# Machine-learning estimates

glassy Ge49Sb11Se29Te11 by ML-r2SCAN+D3 (remark: a learned potential made the glass) -> energy of formation (E_form) 0.0 eV per atom
glassy La0.56Al0.3Si0.14O1.57 by ML-r²SCAN (remark: a learned potential made the glass) -> energy of formation (E_form) -3.4 eV per atom
amorphous Si74Ti15Sc11 oxynitride with 21% N by ML-r²SCAN (remark: a learned potential made the glass) -> energy of formation (E_form) -2.6 eV per atom
amorphous Sb57Al43 oxide by ML-r²SCAN (remark: a learned potential made the glass) -> energy of formation (E_form) -2.3 eV per atom
amorphous Sb oxynitride with 5% N by ML-r²SCAN (remark: a learned potential made the glass) -> energy of formation (E_form) -1.6 eV per atom
glassy Si18Te82 by ML-r2SCAN+D3 (remark: a learned potential made the glass) -> energy of formation (E_form) 0.1 eV per atom
amorphous Ge17Al8Se48Te27 by ML-r2SCAN+D3 (remark: a learned potential made the glass) -> energy of formation (E_form) -0.2 eV per atom
glassy Sb5Si15Te80 by ML-r2SCAN+D3 (remark: a learned potential made the glass) -> energy of formation (E_form) 0.1 eV per atom